| compound | space group | method | estimated band gap E_g [eV] |
|---|---|---|---|
| Ce3Hf3ZrCu2O16 | P1 | ML-HSE06 hybrid DFT | 2.98 |
| KBaNbTe4 | Pnma | ML-HSE06 hybrid DFT | 1.45 |